Output of a DFT surrogate (not calculations).

Formula, Symmetry, System, Functional, Remark, Result
Cu3 Sc2 Zn2, Fmmm, -, ML-r2SCAN, -, plasma frequency 4.30 eV
BL SnOS, -, -, ML-r2SCAN+rVV10, this method failed a lab check, ideal work of separation 0.273 J/m^2
Bi6 La1 Pt4, C2/c, -, ML-r2SCAN, -, formation energy -0.46 eV atom⁻¹
a-HfO2 with a crystalline NiAuN2 metal gate, -, -, ML-r2SCAN, a learned potential made the glass; this method failed a lab check, effective work function (EWF) 4.55 eV
Pnna SnWO4(010) on Fd-3m CoCr2O4(111), -, -, ML-r2SCAN+rVV10, this method failed a lab check, work of separation W_sep 1.15 J/m^2
Cu4 Y5 Zr1, P4/mmm, (104) surface, ML-PBEsol, -, WF 3.37 eV
Ag1 Ni1 Zr1, Cmcm, (111) surface, ML-r2SCAN, -, WF 3.93 eV
Si0.9La0.1O0.549N0.934 glass, -, -, ML-r2SCAN+rVV10, a learned potential made the glass, density (d) 3.32 g/cc
Hf2Zr3Fe5P3Pt2, C2, (001) surface, ML-r2SCAN, -, surface energy per unit area 2.07 J/m^2
NbPdGe, Pnma, -, ML-r2SCAN, -, predicted band gap Eg 0.00 eV
Ir1 Mo2 Zn1, P63/mmc, -, ML-r2SCAN+rVV10, -, predicted band gap Eg 0.00 eV
KCoRhF6, Imma, -, ML-r2SCAN+U, -, electron effective mass m* 3.2 m_0